Calculated results with some random noise added

[approximate HSE06] alpha-quartz SiO2, O interstitial paired with a substitutional Ge impurity at the Si site: binding energy of the complex (energy cost of separating the pair) for (Ge(Si)–O(i))⁻ formed from Ge(Si)⁰ + O(i)⁻ = 0.08 eV
[approximate HSE06] alpha-Al2O3, missing O atom paired with a substitutional Ca impurity at the Al site: ε(2+/+) − Ev = 0.43 eV